ZnSe/In0.375Al0.625As0.6875P0.3125 on GaAs(001) by ML-HSE06+SOC (remark: this method failed a lab check) → conduction band offset of the second layer with respect to the first layer 0.2 eV